However they are worded, all statements below give machine-learned estimates of the named method's results, not calculations or measurements. Some random noise has been added.

Method: ML-predicted HSE06; property: pair binding energy (energy of the isolated neutral defects minus that of the neutral pair); structure: substitutional F with a substitutional P atom as its nearest neighbour in diamond; value: 2.53 eV.
ML-predicted HSE06 puts the pair stabilization energy (energy saved by combining two neutral defects into a neutral complex) for Sb occupying one P site adjacent to an interstitial Zr atom in GaP at about 0.3 eV.
The defect binding energy (pair and separate parts all uncharged, positive means bound) obtained with ML-predicted HSE06 for Te occupying one O site with the Ti_i defect as its nearest neighbour in In2O3 (Ia-3) is 0.3 eV.
Within ML-predicted HSE06, the neutral-pair binding energy (positive when the pair is more stable than its separate neutral parts) for Cr occupying one B site with the Si-on-As substitution as its nearest neighbour in zinc-blende BAs comes to 0.93 eV.
Estimated binding energy (drop in energy from two distant neutral defects to one neutral pair) for a pair of adjacent defects in rutile GeO2 comprising substitutional Te on the O site and a single Nb interstitial (ML-predicted HSE06): -0.35 eV.
With ML-predicted HSE06, the neutral binding energy (referenced to the two isolated neutral defects, positive if pairing is favoured) for a pair of adjacent defects in rock-salt MgO comprising interstitial Ti and the vanadium interstitial is about 4.5 eV.
Here the pair binding energy for a single Pd atom replacing Hf immediately neighbouring one N atom in place of a host O atom in HfO2 (P21/c) (remark: all defects neutral) is given by ML-predicted HSE06 as 1.3 eV.
The table lists the ML-predicted HSE06 binding energy for the first-neighbour pair formed by the W_i defect and Hf at a site normally held by Si in zircon, ZrSiO4 (remark: all defects neutral) as about 0.7 eV.
Based on ML-predicted HSE06, the neutral-state binding energy for an empty O lattice site directly beside Na occupying one Ti site in anatase TiO2 is estimated at about 5.0 eV.
Modelling one Ag atom in an interstitial position and B occupying one Ga site on neighbouring sites in zinc-blende GaAs with ML-predicted HSE06, one finds that the defect binding energy (pair and separate parts all uncharged, positive means bound) is 0.0 eV.
Within ML-predicted HSE06, the binding energy (separated minus paired, all defects neutral) for an extra Ag atom between lattice sites adjacent to interstitial B in wurtzite AlN comes to about 1.3 eV.
[ML-predicted HSE06] The defect binding energy (pair and separate parts all uncharged, positive means bound) for the first-neighbour pair formed by the Mo_i defect and the Si_O substitutional defect in monoclinic ZrO2 is 2.2 eV.
ML-predicted HSE06 binding energy (neutral pair relative to its separate neutral parts, positive if bound) for the Ti-on-W substitution immediately neighbouring a single Cr interstitial in bulk 2H-WS2: about 1.8 eV.
The short answer is that the ML-predicted HSE06 binding energy (energy released when two neutral defects form a neutral pair) for one Ca atom in place of a host Mo atom and substitutional Bi on the Mo site on neighbouring sites in monolayer MoSe2 is 1.0 eV.
If you need the defect-pair binding energy for the first-neighbour pair formed by the H_N substitutional defect and a single Ag atom replacing Al in wurtzite AlN (remark: all defects neutral), ML-predicted HSE06 gives 3.5 eV.
